Estimates for ideal, clean interfaces

With estimated r2SCAN+rVV10, we obtain for cubic Li2Te(111) covered by hexagonal NbSi2(10-10) (remark: this method failed a lab check: work of separation) an interface separation energy of 0.97 J m-2.

With estimated r2SCAN+rVV10, we obtain for monoclinic Pt5Se4(001) covered by cubic DyH2(110) an interface separation energy of 2.01 J m-2.

Calculations on hexagonal Ru(10-10) covered by hexagonal Cr2AlC(10-10) with estimated r2SCAN+rVV10 yield an interface separation energy of 3.71 J m-2.

Calculations on Pnma SrHfO3(101) on Ibam SiSe2(010) with estimated r2SCAN+rVV10 yield an interface separation energy of 0.38 J m-2.

With estimated r2SCAN+rVV10, we obtain for orthorhombic Na2S5(011) covered by TiO2(112) [I41/amd] an interface separation energy of 0.35 J m-2.

With estimated r2SCAN+rVV10, we obtain for tetragonal Ga2AsP(112) [zincblende (110)] covered by tetragonal Ga2Te5(101) an interface separation energy of 0.88 J m-2.

With estimated r2SCAN+rVV10, we obtain for cubic Li2Se(111) covered by monoclinic V2O5(001) an interface separation energy of 0.57 J m-2.

Calculations on orthorhombic K2PtS2(011) covered by orthorhombic CoGe2(110) with estimated r2SCAN+rVV10 (remark: this method failed a lab check: work of separation) yield an interface separation energy of 1.03 J m-2.